At the ML-r²SCAN+rVV10 with HSE06 band edges level, Pnma MoO3(100) on Fm-3m BaS(100), fit 2 shows a valence band step from BaS to MoO$_3$ of -2.4 eV.
At the ML-r2SCAN meta-GGA level, SrPtV$_2$O$_8$ in C2/m, #12 shows an electron effective mass m* of 1.9 mₑ.
At the ML-r²SCAN+rVV10 with HSE06 band edges level, monolayer MoS2 on Sb(0001) (remark: this method failed a lab check) shows a Schottky barrier height for electrons of 0.2 eV.
According to ML-r2SCAN meta-GGA, Sc$_3$PdC in Imma, #74 has a predicted VBM–CBM gap of 0.0 eV.
According to ML-r²SCAN+rVV10 with HSE06 band edges, the trigonal gallium phosphate (10$\bar{1}$0)/rhombohedral Bi$_2$GeTe$_4$ (0001) interface has a valence band step from Bi$_2$GeTe$_4$ to GaPO$_4$ of -5.1 eV.
At the ML-r2SCAN meta-GGA level, Mg$_3$ZnO$_4$ in Cm, #8 shows an average linear thermal expansivity at T = 300 K of 5 ppm/°C.
At the ML-r2SCAN meta-GGA level, Sc$_6$AgGa$_2$ in P$\bar{6}$, #174 shows an unscreened plasma frequency of 1.9 eV.
At the ML-r²SCAN+rVV10 with HSE06 band edges level, an iridium (110) contact to monolayer tin monosulfide (remark: this method failed a lab check) shows a Schottky barrier height for electrons of 0.7 eV.
According to ML-r²SCAN+rVV10, melt-quenched amorphous In$_{19.6}$Ga$_{15.6}$Al$_{4.8}$O$_{60}$ (remark: a learned potential made the glass) has a density of 5.9 g/cm³.
According to ML-r²SCAN+rVV10, a neutral vacancy on the selenium sublattice (V$_{Se}$) in Ag$_3$Cd$_2$In$_3$Se$_8$ in P$\bar{4}$, #81 (Se-rich) has an E$_f$ of 2.1 eV.
According to ML-r2SCAN meta-GGA, zirconium disilicide on a zinc selenide (110) substrate has an interfacial energy of 0.2 J m-2.
According to ML-r2SCAN meta-GGA, Mg$_{18}$Cu$_6$Ni$_2$Pd in Immm, #71 has an unscreened plasma frequency of 5.0 eV.